{"compound": "rhombohedral Na3Li5Cl8", "space_group": "R-3m", "method": "ML-r2SCAN+rVV10", "remark": "without LO-TO splitting", "highest Γ-point phonon frequency [1/cm]": 335}
{"compound": "P4/mmm MnAl(201) on P63mc AlN(10-10)", "method": "ML-r2SCAN+rVV10 with HSE06 band edges", "remark": "this method failed a lab check", "Schottky barrier to the conduction band [eV]": 2.73}
{"compound": "GaAs/Al0.5625Ga0.4375As interface on AlAs0.1875P0.8125(001)", "method": "ML-HSE06 + spin-orbit coupling", "remark": "this method failed a lab check", "valence band offset of GaAs with respect to Al0.5625Ga0.4375As [eV]": 0.34}
{"compound": "rhombohedral LiAsSe2", "space_group": "R3c", "system": "pair of Li_As and As_Li antisite defects, charge: 0", "method": "ML-DFT (r2SCAN)", "energy cost of swapping two nearby atoms [eV]": 0.59}
{"compound": "orthorhombic Na4MnO4", "space_group": "Fmm2", "method": "ML-r2SCAN+U", "compression modulus [GPa]": 56}
{"compound": "glassy Ge41Sb17Se42", "method": "ML-r2SCAN+D3", "remark": "a learned potential made the glass", "estimated E_gap (excl. tail states) [eV]": 1.22}
{"compound": "monoclinic Cs3AlAs2", "space_group": "P21/c", "system": "(001) facet, from the bulk band edges", "method": "ML-hybrid DFT (HSE06)", "VBM depth below vacuum [eV]": 2.25}
{"compound": "CuAu (101)/Y-terminated aluminium diboride-type YB2 (0001)", "method": "ML-r2SCAN+rVV10", "remark": "this method failed a lab check", "work of interfacial separation per unit area [J/m²]": 3.24}
{"compound": "tetragonal AgAlGeSe4", "space_group": "I-4", "method": "ML-r2SCAN+rVV10", "hole effective mass mh* [m_0]": 1.22}
{"compound": "monoclinic Mg17Ta8N24", "space_group": "C2/m", "system": "(201) facet", "method": "an ML model of the study of adsorption in HSE06 (starting from r2SCAN's structures)", "E_ads of CO (HSE06) [eV]": -0.99}
{"compound": "amorphous Hf55Ta22Mg14Al9 oxide", "method": "ML-r2SCAN+rVV10", "remark": "a learned potential made the glass", "mass density [g/cm³]": 8.13}
{"compound": "orthorhombic GaAsS3", "space_group": "Pnma", "method": "ML-GW (G0W0@r2SCAN)", "estimated bandgap [eV]": 2.31}